Values estimated by a neural network for known or invented materials (not calculations):

When amorphous Zr56Ti28Ta16 oxide is calculated with ML-r²SCAN+rVV10 (remark: a learned potential made the glass), the average bond length is 2.06 Å.